Approximate values: calculated results with some random noise added.

Using approximate HSE06+SOC, we find that the ΔSBH for electrons for wide sample 4 of the Si/amorphous Ti0.50Si0.50 junction with Si replaced by Se at site 5 of the film (coordination shell of 6 Ti and 2 Si) is 0.05 eV.
The short answer is that the approximate r2SCAN (Ansatz, on VASP's structure) ΔSBH for electrons for C for Ge in the film (site 1, with 5 Ti and 1 Ge as neighbours) at a contact of amorphous Ti0.50(Si,Ge)0.50 on Si0.5Ge0.5, sample 13 is 0.13 eV.
Evaluating the ΔSBH for electrons for sample 1 of the contact of amorphous Ti0.50Si0.50 on silicon with Si replaced by B at plane 5, site 1 (4 Si neighbours) with approximate HSE06 (Ansatz, unrelaxed) gives 1.0 eV.
For the In_Si defect coordinated to 2 Ti and 4 Si at site 4 in plane 2 of Si/a-Ti0.50Si0.50 junction sample 3, approximate r2SCAN (VASP, relaxed, spin orbit: False) gives the ΔSBH for electrons as about 0.1 eV.
For As substituting for Si in plane 4 (site 6, 4 Si neighbors) at the a-Ti0.50Si0.50/Si interface, wide sample 6, the ΔSBH for electrons expected from approximate r2SCAN (VASP, relaxed, k points: 3) is about -0.45 eV.
The ΔSBH for electrons that approximate HSE06+SOC assigns to Ga for Ge in plane 5 (site 3, with 1 Ge and 3 Si as neighbours) at a contact of amorphous Ti0.50(Si,Ge)0.50 on Si0.5Ge0.5, sample 4 is 0.93 eV.
Turning to Si-site Ga at the junction of amorphous Ni0.50(Si,Ge)0.50 with Si0.5Ge0.5 (sample no. 1, layer 3, site no. 1, local environment: 2 Ge, 2 Si), the approximate HSE06+SOC ΔSBH for electrons amounts to about 0.45 eV.
Q: What is the approximate r2SCAN (VASP, relaxed) ΔSBH for electrons for sample 2 of the contact of amorphous Co0.50Si0.50 on silicon with Si replaced by As at plane 3, site 3 (4 Si neighbours)? A: about -0.69 eV.
Note that the approximate HSE06+SOC ΔSBH for electrons for B for Si in the film (site 12, with 4 Ti and 4 Si as neighbours) at a contact of amorphous Ti0.33Si0.67 on Si, sample 1 is 0.1 eV.
Density functional theory with approximate r2SCAN (VASP, unrelaxed) puts the ΔSBH for electrons for wide sample 4 of the Si/amorphous Ti0.50Si0.50 junction with Si replaced by S at site 1 of the film (coordination shell of 2 Ti and 4 Si) at about 0.03 eV.
The approximate HSE06+SOC value of the ΔSBH for electrons for substitutional B on Si site 10 (5 Ti, 2 Ge and 2 Si neighbors) in the amorphous Ti0.33(Si,Ge)0.67 contact layer on Si0.5Ge0.5 (sample 3) is -0.07 eV.
According to approximate r2SCAN (VASP, relaxed), the ΔSBH for electrons for Si-site In at the junction of amorphous Ti0.62(Si,Ge)0.38 with Si0.5Ge0.5 (sample no. 1, layer 3, site no. 1, local environment: 2 Ge, 2 Si) equals 0.42 eV.
Evaluating the ΔSBH for electrons for Ga for Si in plane 1 (site 1, with 3 Ge and 1 Si as neighbours) at a contact of amorphous Ti0.50(Si,Ge)0.50 on Si0.5Ge0.5, wide sample 10 with approximate r2SCAN (VASP, relaxed) gives 0.12 eV.
This section concerns wide sample 3 of the Si/amorphous Ti0.50Si0.50 junction with Si replaced by As at site 6 of the film (coordination shell of 7 Ti and 2 Si), whose ΔSBH for electrons in approximate r2SCAN (VASP, relaxed) is 0.07 eV.
Based on approximate r2SCAN (Ansatz, on VASP's structure, spin orbit: False), the ΔSBH for electrons for Sn for Si in plane 3 (site 3, with 4 Si as neighbours) at a contact of amorphous Ni0.50Si0.50 on Si, sample 4 is estimated at about 0.1 eV.
For B substituting for Si in plane 1 (site 1, 4 Si neighbors) at the a-Ti0.50Si0.50/Si interface, wide sample 4, we find the approximate HSE06+SOC ΔSBH for electrons to be 0.15 eV.
